Surrogate-model predictions (not simulated directly).

Q: What does ML-HSE06 on a learned potential's paths give for zinc diffusing interstitially in zinc metasilicate [C2/c, No. 15] (ion charge: 2, path: the easiest)?
A: The migration barrier is 0.8 eV.

Q: What does ML-r²SCAN+rVV10 give for AlPO₃(101) [Pnma, No. 62]?
A: The ionization energy is 6.1 eV.

Task: estimate the ML-r²SCAN+rVV10 result for the indium copper iodide InCu₂I₃ [Cmcm, No. 63] (remark: without LO-TO splitting).
Answer: highest zone-center phonon 178 cm⁻¹

Task: estimate the ML-DFT-r2SCAN result for the Zr₃Au–4H-SiC(0001) interface.
Answer: interface energy 1.1 J/m²